Estimates, from a fitted model

# ML-estimated Debye temperature [K]; ML-estimated heat of formation [eV atom⁻¹]; ML-estimated highest phonon frequency [cm⁻¹]; ML-estimated volume per atom V₀ [Å³]; ML-estimated thermal conductivity λ [W/m·K]
Li3ClO = 620, -2.08, 514, 11.56, 4.43
P4/nmm Sm0.02La0.98FeAsO0.85 = 310, -1.92, 442, 18.05, 3.22
Rb2GeSe13P4 = 150, -0.44, 468, 28.7, 0.78
P63/mmc CrAs0.53Sb0.47 = 350, -0.16, 275, 17.51, 12.7
Bi18Zn4Sr21 = 170, -0.90, 165, 35.2, 0.83
ZnLiSBrO4 = 310, -1.78, 1262, 15.15, 1.41
AlPt3P2 = 240, -0.65, 458, 15.06, 7.7
Sb4Au12S13 = 120, -0.14, 346, 22.1, 0.60
Ti0.9291Ni0.0489Nb0.1Al0.922 = 530, -0.43, 396, 16.34, 11.2
LuBr3 = 140, -2.12, 209, 33.2, 1.48
Ga43Nb4Cu6 = 300, -0.17, 262, 16.74, 21.8
Y4In20Cu10.7Ni0.3 = 280, -0.28, 214, 19.72, 33.0
Ta0.94Zr0.06 = 260, -0.03, 206, 18.41, 34.6
LiCaAs = 390, -1.16, 372, 20.7, 4.21
Ni3K2O4 = 320, -1.38, 669, 14.59, 4.56
AlZr2Hf = 270, -0.30, 283, 21.0, 15.4
Fm-3c SrAu13 = 160, -0.13, 165, 18.42, 76
AlCa3P3 = 400, -1.23, 409, 23.2, 2.54
CuSe6N3ClO2 = 180, 0.05, 1182, 20.9, 1.55
ZnOs3P8 = 500, -0.51, 530, 15.19, 10.8
Ti2Ta2Li2O = 350, -0.76, 613, 14.21, 10.8
NbBaS2 = 280, -1.59, 347, 23.2, 2.10
SnIrV2 = 310, -0.35, 244, 15.43, 6.8
RbS13 = 180, -0.20, 548, 26.3, 1.22
Ag2Bi0.92Y0.08O3 = 210, -0.74, 553, 15.19, 0.87
Sn0.79Pb0.4Se0.21Te0.6 = 160, -0.29, 137, 31.0, 1.01
P63/mcm Ti5Ga0.6Ge2.4 = 450, -0.67, 380, 16.23, 6.8
AgPd5Si = 280, -0.38, 322, 14.94, 49.4
CsGe2As2 = 200, -0.32, 298, 29.6, 1.67
Ba0.92Ni4Sb8.9Sn3.1 = 260, -0.32, 210, 23.4, 13.5
Mg3.49Y0.01P1.6Sb0.4 = 400, -0.71, 336, 21.9, 2.64
BaY2PtO5 = 370, -3.01, 709, 13.92, 2.27